the V(110)/1L-ZrS2 contact was studied in ML-r²SCAN+rVV10 with HSE06 band edges (remark: this method failed a lab check), where its electron Schottky barrier equals 0.7 eV.

Within ML-HSE06, the zinc thallium oxide Zn2Tl2O5 [P21] is found to have a high-frequency dielectric constant of 5.3.

Within ML-r²SCAN+rVV10, the Sb2TeSeS(100) surface [P21/c] is found to have an ionisation energy of 5.3 eV.

A (10-10)-oriented surface of zirconium titanium telluride ZrTi3Te4 [P3m1] was studied in ML-r2SCAN, where its hydrogen adsorption energy calculated with the r²SCAN functional equals -1.0 eV.

amorphous Si-Y-Sr-O-N (cation ratio Si:Y:Sr = 77:15:8, N/(N+O) = 0.23) was studied in ML-r2SCAN (remark: a learned potential made the glass), where its estimated band gap including tail states equals 3.7 eV.

Within ML-r²SCAN with HSE06 band edges, F_{O} in scheelite-type RbIO4 (remark: further charges may be stable) is found to have a transition level ε(0/1-) measured from the VBM of 2.6 eV.

V_{N}× in zinc titanium nitride ZnTi6N4 [Cmcm] (nitrogen-rich environment) was studied in ML-r2SCAN, where its energy of formation equals 3.7 eV.

Within ML-r2SCAN, the Ca-Mg-Zn compound Ca6MgZn5 [Cmmm] is found to have a formation enthalpy of -0.2 eV/atom.

The (11-2) surface of AlO2 [C2/m] (from the bulk band edges) was studied in ML-HSE06, where its ionisation energy equals 8.1 eV.

Within ML-r2SCAN, V_{Co}× in Co-Ir-Os compound Co2IrOs [R-3m] (cobalt-rich environment) is found to have an energy of formation of 1.7 eV.

Within ML-r2SCAN, SrAu5Si2Bi [P4/mmm] is found to have a G-modulus of 21 GPa.

Within ML-r²SCAN and r²SCAN+rVV10, the indium sulfide InS [P63/mmc] is found to have a high-frequency dielectric constant of 6.3.